ML-r2SCAN gives C1 Cr1 Ti2 Y1 (space group P1) an estimated electronic band gap of 0.00 eV.
ML-r2SCAN+rVV10 with HSE06 band edges predicts that a Cd interstitial defect in Ca2 Se3 Sr1 (space group P-3m1) (Δμ at the growth limit of lowest defect ΔHf) (remark: further charges may be stable) has an E_form (EF at midgap) of 2.29 eV.
ML-r2SCAN+rVV10 gives Ba2 Cd1 Cl6 (space group P21/c) an effective mass of electrons of 0.63 m₀.
ML-HSE06 gives Ca7Cd3MoO13 (space group C2/c) an εs of 18.6.
ML-DD-RSH-CAM gives a Li-on-Ca substitution in titanite-type CaAlTaO5 (remark: further charges may be stable) a trap level Et − Ev (0/1-) of 2.17 eV.
ML-r2SCAN+U gives a neutral Mn-site vacancy in Mn3 O6 Se1 (space group R-3) (Mn-rich) a defect formation enthalpy ΔHf of 4.04 eV.
ML-r2SCAN gives amorphous B59Sr41 oxynitride with 48% N (remark: a learned potential made the glass) a static dielectric constant ε0 of 9.5.
ML-r2SCAN gives the (001) surface of Ta3W (space group Immm) an E_vac − EF of 4.80 eV.
ML-r2SCAN gives Ce15 Mg16 N32 Ti1(201) (space group P-4m2) a surface energy σ of 1.29 J/m^2.
ML-r2SCAN gives Li4Sc3Zr7Ir8Au3Sn6Sb4 (space group Cm) an electronic dielectric constant of 17.8.
ML-r2SCAN gives Al3 Cs3 Se5 Te1(100) (space group P-1) an ionization potential (IP) of 4.44 eV.
ML-r2SCAN predicts that a dilute Ga dopant in wolfram (W) has a dissolution energy from the elemental solute of 0.75 eV.
ML-r2SCAN predicts that Be2 S3 Zn1(101) (space group Fdd2) (from the bulk band edges) has an ionization potential (IP) of 6.53 eV.
ML-r2SCAN+rVV10 gives tin sesquisulfide (001) (Pnma) on a Sr4As2O(001) (I4/mmm) substrate (remark: this method failed a lab check) a work of separation per unit area of 0.62 J/m^2.
ML-r2SCAN predicts that B1 Pd4(010) (space group C2/c) has an E_vac − EF of 4.52 eV.
ML-TASK predicts that tribarium tungstate (Ba3WO6) (space group R-3) has an estimated electronic band gap of 4.11 eV.
ML-HSE06+D3 gives TlH2F5 (space group P21/m) a formation energy per atom of -1.68 eV atom⁻¹.
ML-r2SCAN+rVV10 gives single-layer zirconium nitride chloride supported on rhodium(100) an unrelaxed interfacial cleavage energy of 0.54 J/m^2.
ML-r2SCAN+rVV10 predicts that Ta3Al2C(100) (P4132) on a ScNiSb(100) (F-43m) substrate (remark: this method failed a lab check) has a work of separation per unit area of 3.19 J/m^2.
ML-r2SCAN+rVV10 predicts that monolayer GeSe on Ti(0001) has an unrelaxed interfacial cleavage energy of 5.00 J/m^2.
ML-r2SCAN+rVV10 with HSE06 band edges gives an Ir4Si5(100) (P21/m)/Ag2BaSnS4(001) (I222) Schottky contact, coincidence cell 3 (remark: this method failed a lab check) an n-type Schottky barrier of 0.92 eV.
ML-r2SCAN predicts that amorphous Si68Ti25Ta7 oxynitride with 40% N (remark: a learned potential made the glass) has a formation energy E_f of -2.12 eV atom⁻¹.
ML-r2SCAN predicts that Fe2 Ni2 Pd1 Pt2(110) (space group C2/m) has a surface energy σ of 2.11 J/m^2.
ML-r2SCAN with HSE06 band edges gives Zr vacancy in TiZrO4 (space group Cmmm) (in the growth that favours it most) (remark: further charges may be stable) an E_form (EF at midgap) of 2.88 eV.
ML-r2SCAN+rVV10 predicts that As6 Ca1 Y5 (space group C2/m) has a ħω_p of 2.83 eV.
ML-HSE06 gives B3 C3 Nd1(210) (space group Pm-3n) (from the bulk band edges) (remark: 4f levels left out) an ionization potential (IP) of 4.26 eV.
ML-HSE06 predicts that ordered Ba0.5Ca1.5GaP2 (space group P-3) has an electronic dielectric constant of 8.6.
ML-r2SCAN gives YSe on Si(110) an energy per unit interface area of 0.59 J/m^2.
ML-r2SCAN gives BaSrGdVS6 (space group R3) an εs of 42.8.
ML-HSE06 gives Cd15 Hf16 O48 Ru1 (space group R3) an estimated electronic band gap of 2.35 eV.
ML-r2SCAN predicts that crystalline zirconium carbide on hafnium silicate, interfacial oxygen 7 nm⁻² (remark: a learned potential made the glass; this method failed a lab check) has an effective work function of 4.04 eV.
ML-r2SCAN gives Bi2 O10 Se3 (space group C2/c) an optical dielectric constant calculated with r2SCAN of 3.96.